Properties predicted by machine learning for materials that may not exist:

crystal & symmetry & method & result \\
\hline
RbCaBr3 & Pnma & ML-r²SCAN+rVV10 & shear modulus G 9.9 GPa \\
LiAgRhF$_6$ & P$\bar{3}$1c, No. 163 & ML-r2SCAN & estimated bandgap energy 0.00 eV \\